Machine-learning estimates, not calculations

compound  system  theory  binding energy associated with P_Al(+2) + N_i(+1) → P_Al–N_i(+3) [eV]
wurtzite AlN  P on Al's site next to interstitial N  ML-estimated HSE06  -1.16